At the ML-r2SCAN with HSE06 band edges level, Pm on Cd's site in Cd2Ge2Sb3P [C2] (remark: further charges may be stable; 4f levels left out) shows a transition level above valence band (+1/0) of 0.5 eV. At the ML-r2SCAN with HSE06 band edges level, F on S's site in Cu2InAlS4 [I-42m] (remark: further charges may be stable) shows a transition level above valence band (+1/0) of 1.1 eV. According to ML-r2SCAN+rVV10 with HSE06 band edges, a vanadium dopant on a Ti site in TiS2 [R-3m] (remark: further charges may be stable) has a transition level above valence band (+1/0) of 0.2 eV. According to ML-hybrid DFT (HSE06), the point defect Cs_i in CsGaTe2 [I-42d] (remark: further charges may be stable) has a transition level above valence band (+1/0) of 1.9 eV. According to ML-r2SCAN with HSE06 band edges, the point defect N_O in NaMnO2 [P21/c] (remark: further charges may be stable) has a transition level above valence band (+1/0) of 0.7 eV. According to ML-hybrid DFT (HSE06), the point defect S_Sn in Ru2SnS6 [C2/m] (remark: further charges may be stable) has a transition level above valence band (+1/0) of 0.3 eV. According to ML-hybrid DFT (HSE06), As vacancy in GeAsSe [C2/m] (remark: further charges may be stable) has a transition level above valence band (+1/0) of 0.3 eV. At the ML-r2SCAN with HSE06 band edges level, the point defect S_i in Zn2SeS [P-4m2] (remark: further charges may be stable) shows a transition level above valence band (+1/0) of 0.4 eV. According to ML-DD-RSH-CAM, the point defect Pb_Ca in Sr2CaWO6 [Pmmn] (remark: further charges may be stable) has a transition level above valence band (+1/0) of 3.4 eV. At the ML-r2SCAN with HSE06 band edges level, interstitial O in Y2Cd3Te2Au6O19 [C2] (remark: further charges may be stable) shows a transition level above valence band (+1/0) of 0.7 eV. According to ML-DD-RSH-CAM, the point defect V_Te in BaTe [Fm-3m] (remark: further charges may be stable) has a transition level above valence band (+1/0) of 2.6 eV. At the ML-hybrid DFT (HSE06) level, the point defect Nb_In in In2SeS3 [C2/m] (remark: further charges may be stable) shows a transition level above valence band (+1/0) of 0.9 eV. According to ML-DD-RSH-CAM, the point defect In_Cd in Cu2CdGeTeSe3 [Cm] (remark: further charges may be stable) has a transition level above valence band (+1/0) of 1.0 eV. At the ML-hybrid DFT (HSE06) level, the point defect O_i in LaBiO2Se [P1] (remark: further charges may be stable) shows a transition level above valence band (+1/0) of 0.4 eV. According to ML-r2SCAN+rVV10 with HSE06 band edges, a vanadium dopant on a Mg site in MgCd3S4 [P-43m] (remark: further charges may be stable) has a transition level above valence band (+1/0) of 2.2 eV. According to ML-r2SCAN with HSE06 band edges, the point defect Cr_V in CrVO3 [R-3] (remark: further charges may be stable) has a transition level above valence band (+1/0) of 1.0 eV. At the ML-r2SCAN+rVV10 with HSE06 band edges level, the point defect Nb_W in WMoSe4 [Cmm2] (remark: further charges may be stable) shows a transition level above valence band (+1/0) of 0.0 eV. According to ML-r2SCAN+rVV10 with HSE06 band edges, the point defect S_O in Mg12SeS3O8 [P21] (remark: further charges may be stable) has a transition level above valence band (+1/0) of 0.5 eV. At the ML-hybrid DFT (HSE06) level, F on Se's site in MoSe2 [P63/mmc] (remark: further charges may be stable) shows a transition level above valence band (+1/0) of 0.6 eV. According to ML-r2SCAN with HSE06 band edges, the point defect V_N in BaGeN2 [Cmce] (remark: further charges may be stable) has a transition level above valence band (+1/0) of 2.3 eV. At the ML-DD-RSH-CAM level, C on S's site in CsAgMoS4 [P4/n] (remark: further charges may be stable) shows a transition level above valence band (+1/0) of 1.2 eV. At the ML-hybrid DFT (HSE06) level, the point defect Zn_Ta in ZnHf2Zr3Ta2O16 [P21] (remark: further charges may be stable) shows a transition level above valence band (+1/0) of 0.8 eV. At the ML-r2SCAN with HSE06 band edges level, the point defect Al_Zn in ZnAu2F8 [P21/c] (remark: further charges may be stable) shows a transition level above valence band (+1/0) of 2.6 eV. According to ML-hybrid DFT (HSE06), the point defect N_O in Bi2O3 [P-421c] (remark: further charges may be stable) has a transition level above valence band (+1/0) of 0.9 eV.